Surrogate-model predictions

* alpha-quartz SiO2 (P3221), nearest-neighbor pair of interstitial oxygen and magnesium substituting for silicon: estimated HSE06 pair binding energy (Mg_Si(-2) + O_i(-2) → Mg_Si–O_i(-4)) -2.44 eV
* wurtzite AlN, Ni occupying one Al site next to a single B atom replacing Al: surrogate HSE06 binding energy of the complex formed via B_Al(+1) + Ni_Al(0) → B_Al–Ni_Al(+1) 0.43 eV
* ZrO2, interstitial Au atom, q = +1, monoclinic: ML-predicted r2SCAN hopping barrier for long-range diffusion 2.45 eV
* orthorhombic Si2N2O, 1NN complex of Re substituting for Si with one Hf atom in place of a host Si atom: estimated HSE06 defect-pair binding energy for Hf_Si(0) + Re_Si(-1) → Hf_Si–Re_Si(-1) 0.67 eV
* ZrN (Fm-3m), niobium migration by the vacancy mechanism, rock-salt, on Zr's site, paired with a vacancy of Zr: ML-estimated r2SCAN migration barrier 4.09 eV
* C (Fd-3m), one Be atom in place of a host C atom and one Ga atom in place of a host C atom on neighbouring sites: ML-predicted HSE06 binding energy evaluated at the valence band's top 4.82 eV
* β-Ga2O3 (C2/m), Fe on Ga's site next to Se on O's site: surrogate HSE06 binding energy (positive if they attract) (Fe_Ga(0) + Se_O(+2) → Fe_Ga–Se_O(+2)) 0.19 eV
* SnO2, Pd(i)(+3), rutile: estimated HSE06 hopping barrier for long-range diffusion 0.79 eV
* diamond cubic Si (Fd-3m), carbon atom at an interstitial site next to a Mn_i interstitial: estimated HSE06 E_B (neutral) 2.25 eV
* 4H-SiC, Mg-on-Si substitution and O on the Si sublattice on neighbouring sites: ML-estimated HSE06 binding energy in the neutral charge state 2.77 eV
* wurtzite ZnO (P63mc), copper in place of one zinc atom beside an arsenic atom occupying a zinc site: ML-HSE06 binding energy (positive if they attract) (As_Zn(+3) + Cu_Zn(0) → As_Zn–Cu_Zn(+3)) 0.19 eV
* zinc-blende GaAs, +2 state of vacancy-assisted C on As sites (with V_As): ML-r2SCAN activation energy for migration 2.27 eV
* zinc-blende ZnS, Cl_S-Sc_Zn complex: ML-predicted HSE06 (remark: shallow levels aren't counted) +2/+1 charge-state transition energy above the VBM 2.44 eV
* zinc-blende GaP (F-43m), Se on P's site next to interstitial Mn: estimated HSE06 fixed-charge binding energy (q = +2) -0.34 eV
* hafnon (HfSiO4), Al_Si-Mg_Si pair: ML-predicted HSE06 pair binding energy at total charge -3 -0.75 eV
* monoclinic HfO2 (P21/c), Se on the O site next to Si at an O site: surrogate HSE06 (remark: shallow levels aren't counted) transition level above valence band (+4/+2) 2.5 eV
* wurtzite GaN, Hf_Ga-Li_Ga complex: ML-predicted HSE06 (remark: shallow levels aren't counted) CBM-referenced depth of ε(+1/0) 3.07 eV
* In0.5Ga0.5As, with In and Ga in alternate (001) planes (the real alloy is mostly random), interstitially diffusing Nb, q = +2: ML-r2SCAN energy barrier for diffusion (excluding formation) 1.12 eV
* alpha-Al2O3 (R-3c), Be-on-Al substitution and a single Br atom replacing O side by side: estimated HSE06 binding energy, neutral complex from neutral partners 8.18 eV
* rutile (TiO2), nearest-neighbor pair of a Ni atom at an interstitial site and a Ga_Ti substitution: ML-predicted HSE06 neutral binding energy 2.81 eV
* germanium, O at an interstitial site directly beside the O interstitial: surrogate HSE06 binding energy (positive if they attract) (between neutral defects) 0.6 eV
* cubic In2O3, complex of cadmium replacing an indium atom and an oxygen atom at an interstitial site: ML-HSE06 (remark: shallow levels aren't counted) ε(+2/+1) referenced to the valence band edge 0.18 eV
* HfZrO4 (Pc), Y on Hf's site next to a vacancy of Zr, an ordered alloy: ML-predicted HSE06 (remark: shallow levels aren't counted) ε(0/-1) − E_V 1.04 eV
* ZnSe (F-43m), interstitial Mn, q = +1, zinc-blende: surrogate r2SCAN diffusion barrier 0.65 eV